Properties predicted by machine learning for materials that may not exist (not simulated directly):

BiCu3O2(WO3)2Br (space group Pmmn)
functional: ML-r²SCAN+rVV10 shifted to the HSE06 gap
Abbe number V_d: 9.6

Y3Ge4Ga4 (space group No. 71)
functional: ML-r2SCAN meta-GGA
lowest plasma frequency ω_p: 3.52 eV

Ti32P3C24N (space group No. 35)
functional: ML-r2SCAN meta-GGA
maximum phonon gap: 44 1/cm

Rh6Mo4O27 (space group No. 164)
functional: ML-r²SCAN+U
E(lowest non-FM order) − E(FM): -3 meV per magnetic atom